Estimates from a network trained on simulations for real and hypothetical materials:

Calculations on monolayer Bi2Te3 on Tl(10-10) with ML-r²SCAN+rVV10 with HSE06 band edges (remark: this method failed a lab check) yield a Schottky barrier to the conduction band of -0.81 eV.
Calculations on the Sc(0001)/ML SnSe contact with ML-r²SCAN+rVV10 with HSE06 band edges (remark: this method failed a lab check) yield a Schottky barrier to the conduction band of 0.74 eV.
With ML-r²SCAN+rVV10 with HSE06 band edges, we obtain for monolayer GaSe on AuAl2(111) (remark: this method failed a lab check) a Schottky barrier to the conduction band of 0.74 eV.
Calculations on the ZrSiSe/ML PtTe2 contact with ML-r²SCAN+rVV10 with HSE06 band edges (remark: this method failed a lab check) yield a Schottky barrier to the conduction band of 0.92 eV.
Calculations on the Ta(111)/ML h-BN contact with ML-r²SCAN+rVV10 with HSE06 band edges (remark: this method failed a lab check) yield a Schottky barrier to the conduction band of 1.46 eV.
Calculations on the Hf(0001)/ML ZrS2 contact with ML-r²SCAN+rVV10 with HSE06 band edges (remark: this method failed a lab check) yield a Schottky barrier to the conduction band of 0.61 eV.
Calculations on the VTe2/ML GaTe contact with ML-r²SCAN+rVV10 with HSE06 band edges (remark: this method failed a lab check) yield a Schottky barrier to the conduction band of 1.21 eV.
With ML-r²SCAN+rVV10 with HSE06 band edges, we obtain for the Ag(111)/ML HfS2 contact (remark: this method failed a lab check) a Schottky barrier to the conduction band of 0.24 eV.